Estimates for ideal, clean interfaces

| Crystal | Theory | Remark | Result |
|---|---|---|---|
| Fd-3m Fe3O4(100) on P4/mmm SrNb4O6(001) | ML-estimated r2SCAN+rVV10 | - | work of separation per unit area 1.91 J m-2 |
| Ce(111) on NaF(110) (rock salt structure) | ML-estimated r2SCAN+rVV10 | this method failed a lab check: a work of adhesion's change between two substrates | interface separation energy 0.88 J m-2 |